These calculated values have been blurred a little, so none is exact

Within approximate HSE06 hybrid DFT, interstitial H in cubic Sc2O3 in Ia-3 is found to have a transition level above valence band (+1/-1) of 3.98 eV. The (Co_i–Zn_Si) defect complex in diamond cubic elemental silicon in Fd-3m was studied in approximate HSE06 hybrid DFT, where its binding energy (positive if they attract) (Zn_Si(0) + Co_i(+1) → Zn_Si–Co_i(+1)) equals 0.62 eV.